Surrogate-model predictions

| Crystal | Symmetry | Case | Method | E$_{bind}$ (energy cost of separating the pair) for Y$_{Hf}^{-}$ + Fe$_{i}^{+}$ ⇌ (Y$_{Hf}$–Fe$_{i}$)$^{0}$ [eV] |
|---|---|---|---|---|
| HfO$_{2}$ | Pca2$_{1}$, #29 | Y$_{Hf}$-Fe$_{i}$ complex | ML-HSE | 0.35 |